ML-DFT (r2SCAN) gives the (01-11) surface of CoNiGaSnGe (P3m1) a surface energy γ of 1.1 J m-2.
ML-r2SCAN+U gives Bi2NiO5 (P212121) (remark: without LO-TO splitting) a top zone-centre optical mode of 604 cm⁻¹.
ML-r2SCAN+rVV10 with HSE06 band edges predicts that CsF (110) (Fm-3m) on top of LaOF (100) (P4/nmm) has a valence band offset of CsF with respect to LaOF of -1.9 eV.
ML-r2SCAN+rVV10 predicts that SrZnSbI (R-3m) has an effective mass of electrons of 0.21 m₀.